Note: every value here is a machine-learned estimate of the named method's result; none was calculated or measured. Some random noise has been added.

Within estimated r2SCAN+rVV10, the work of adhesion (energy per area to part the interface into relaxed surfaces, leaving the impurity where the energy is lower) for the Ir(111)/Ti-ended Mn5Si3-type Ti5Si3(10-11) junction incorporating H at a dose of 1.1e15 cm^-2 (remark: this method has passed no lab check, and failed one on pairs that react) comes to 3.4 J/m2.
Note on Ag(001)/Ta-ended Ta2B(001) (CuAl2 structure) with Cl at an areal density of 10.5 nm^-2 between film and substrate (remark: not checked against measurements): relaxed work of separation with estimated r2SCAN is 0.09 J/m².
Density functional theory with estimated r2SCAN puts the relaxed separation work (lower of the values for leaving the impurity on the film or on the substrate) for the Re(0001)/TaN-ended TaN(11-21) (ε-TaN structure) interface with 12.4 atoms of C per square nanometre (remark: not checked against measurements) at about 3.1 J/m².
For a system consisting of the Pb(111)/Ti-ended Ti2AlC(0001) (211 MAX structure) boundary decorated with 8.3e14 atoms/cm² of F (remark: not checked against measurements), the estimated r2SCAN interfacial work of separation (both surfaces relaxed, impurity retained by the one that binds it more strongly) is about 0.5 J/m².
The estimated r2SCAN result for the work of separation (relaxed separated slabs minus the joined interface, per unit area, with the impurity on its preferred side) of TiN(001) in contact with MnP-type PtSi(011) across an interface containing 1.0e15 atoms/cm² of B (remark: not checked against measurements) is 1.3 J/m².
Within the estimated r2SCAN+rVV10 approximation, the relaxed work of separation (impurity left on the energetically preferred surface) for CuAu(101) on B-ended NbB2(0001) (aluminium diboride structure) with 10.0 atoms/nm² of Cl between them (remark: this method has passed no lab check, and failed one on pairs that react) takes the value about 1.23 J/m².
For the Na(110)/rhombohedral perovskite-type LaAlO3(10-10) boundary decorated with an amount of N equivalent to 1.27 ML (remark: this method failed a lab check: a work of adhesion's change between two substrates), the estimated r2SCAN+rVV10 work of separation is about 0.5 J/m².
System: Fe(110) in contact with Sc2O3(110) (bixbyite structure) across an interface containing 10.3 H atoms per square nanometre (remark: this method failed a lab check: a work of adhesion's change between two substrates); functional: estimated r2SCAN+rVV10; work of separation: about 1.0 J/m².
Density functional theory with estimated r2SCAN puts the work of separation (relaxed, with the impurity staying on whichever surface gives the lower energy) for pseudobrookite-type Ta3N5(011) coated with Au(111), with Zr at a coverage of 0.33 ML at the boundary (remark: not checked against measurements) at about 1.6 J/m2.
Estimated r2SCAN puts the relaxed work of adhesion for Ru(0001) deposited over C at 12.8 atoms per nm² on rock salt-type ZrC(110) (remark: not checked against measurements) at 3.08 J/m².
Estimated r2SCAN predicts the film-substrate work of separation (including relaxation, with the impurity remaining on the surface where it is more stable) for Ta(110) on TiAl-ended antiperovskite-type Ti3AlN(001) with 7.4 B atoms per square nanometre where the two meet (remark: not checked against measurements) to be 4.7 J/m2.
Estimated relaxed interfacial work of separation for CuZn(110) deposited over an amount of Al equivalent to 1/4 ML on Mg-ended KMgF3(001) (cubic perovskite structure) (remark: not checked against measurements) (estimated r2SCAN): about 0.55 J/m².
